Estimates for ideal, clean interfaces

## Nb3Si2(100) on an Ag2BaSnS4(001) substrate
ML-r2SCAN+rVV10 results
remark: this method failed a lab check: work of separation
W_sep: 2.56 J m-2

## Zr3AlN(010) on a FePd(101) substrate
ML-r2SCAN+rVV10 results
W_sep: 4.11 J m-2

## MgCl2(0001) on an InSe(0001) [P-6m2] substrate
ML-r2SCAN+rVV10 results
W_sep: 0.18 J m-2

## Ir(111) on a TaIr3(110) substrate
ML-r2SCAN+rVV10 results
W_sep: 5.09 J m-2

## R-3m RbTmO2(0001) on I-42d CuInSe2(103)
ML-r2SCAN+rVV10 results
W_sep: 0.44 J m-2

## LiI(111) on an Y3TaO7(110) substrate
ML-r2SCAN+rVV10 results
W_sep: 0.96 J m-2

## Pm-3m VIr3(100) on P63/mcm Nb5N6(0001)
ML-r2SCAN+rVV10 results
W_sep: 2.94 J m-2

## YSe(100) on a Mg(10-10) substrate
ML-r2SCAN+rVV10 results
W_sep: 0.82 J m-2

## VN(100) on a RuP2(010) substrate
ML-r2SCAN+rVV10 results
remark: this method failed a lab check: work of separation
W_sep: 1.69 J m-2

## P-6m2 TaN(10-10) on I4/mmm Ca4P2O(001)
ML-r2SCAN+rVV10 results
remark: this method failed a lab check: work of separation
W_sep: 1.43 J m-2

## PtSe2(0001) on a Nb4O5(201) substrate
ML-r2SCAN+rVV10 results
W_sep: 1.17 J m-2

## LiI(110) on a SnF4(001) substrate
ML-r2SCAN+rVV10 results
W_sep: 0.29 J m-2